# Approximate values from a learned model for known or invented materials (not simulated directly)

ML-r2SCAN gives NbCsF6 in P42/mcm, no. 132 a valence-band hole effective mass of 14.7 m₀.

ML-r²SCAN+U and HSE06 gives LiFeTeO4Cl in P-1, no. 2 a static εr of 9.1.